| Crystal | Space group | Theory | Result |
|---|---|---|---|
| Ce3IrO4H4 | P4/mmm | ML-hybrid DFT (HSE06) | estimated band gap 0.09 eV |
| Co3TeSeS | P3m1 | ML-r²SCAN+rVV10 | shear modulus 21.4 GPa |